Estimates, from a fitted model

# ML-estimated band gap energy [electron-volts]; ML-estimated volume per atom [Å³ per atom]; ML-estimated thermal conductivity λ [W m⁻¹ K⁻¹]
Rb3InGaP3, 1.50, 31, 1.3
Sr2BaReO6, 0.96, 15.0, 1.5
Ge0.96Si0.04S, 1.66, 21, 1.7
Bi2Te0.62Se2.38, 0.27, 30, 1.0
CeCd4B3O10, 3.51, 12.1, 2.4
ClF4, 4.88, 15.4, 1.3
NaGaSe2, 2.93, 24, 1.6
Cd0.75Co0.25HgO2, 1.98, 14.9, 2.1
Na3SrMnN3, 0.92, 15.7, 3.0
AlCoLa3Te7 [P63], 0.71, 31, 0.8
HoZn3P3, 0.85, 19.4, 3.7
Al1.9Lu0.1O3, 8.13, 9.0, 10
TlTe0.03Re0.97O4, 3.32, 17.9, 1.1
K2SnI6, 1.52, 42, 0.48
Tl2Ge(AsSe3)2, 1.32, 27, 0.47
KSb0.92Ge0.08As2S6, 2.09, 25, 0.8
DyV2SbS8, 1.20, 22, 1.3
K4Sr3ZnAg8S10, 2.05, 24, 0.53
Na0.04Li2.96P, 2.03, 15.1, 4.2
BaNaInSe3, 2.56, 30, 0.8
CdSb0.7Sn0.3, 0.31, 28, 1.3
monoclinic RhBr3 [No. 12], 1.55, 26, 2.0
RbAg5(PSe4)2, 1.81, 25, 0.24
CsSrCO3F, 6.36, 17.6, 1.2